Rough figures, taken from calculations and perturbed at random

crystal & space group & system & method & remark & result \\
\hline
4H-SiC & P63mc & Ga on Si's site next to interstitial C & approximate hybrid DFT (HSE06) & - & binding energy for (Ga$_{Si}$–C$_{i}$)$^{•}$ from Ga$_{Si}$′ + C$_{i}^{••}$ (> 0 is attractive) 1.21 eV \\
monoclinic HfO2 & P21/c & Al on Hf's site next to In on Hf's site & approximate hybrid DFT (HSE06) & the host may rearrange around Al_Hf–In_Hf(0) & binding energy for neutral defects (> 0 is attractive) 1.43 eV \\
cubic Y$_{2}$O$_{3}$ & Ia-3, #206 & complex of the H interstitial and an O vacancy & approximate hybrid DFT (HSE06) & - & binding energy for (V$_{O}$–H$_{i}$)′′ from V$_{O}$′ + H$_{i}$′ (> 0 is attractive) -0.13 eV \\
alpha-quartz SiO$_{2}$ & P3$_{2}$21, #154 & complex of a substitutional Sn impurity at the Si site and a substitutional Al impurity at the Si site & approximate hybrid DFT (HSE06) & some electrons of Al_Si–Sn_Si(-2) may be the host's own & binding energy for (Al$_{Si}$–Sn$_{Si}$)′′ from Al$_{Si}$′ + Sn$_{Si}$′ (> 0 is attractive) -0.77 eV \\